Surrogate-model predictions

Compound  Space group  Case  Functional  Migration barrier [eV]
bixbyite In<sub>2</sub>O<sub>3</sub>  Ia-3  B<sub>i</sub> migration, singly positive  ML-predicted r2SCAN meta-GGA  1.68